Estimated by a model fitted to DFT

According to ML-r2SCAN+rVV10, a Ta2C(01-11) [P-3m1]/NiB(010) [Cmcm] junction has a work of separation of 3.75 J/m². At the ML-r2SCAN+rVV10 level, a PtGe(011) [Pnma]/Cu6Sn5(001) [C2/c] junction shows a work of separation of 1.97 J/m².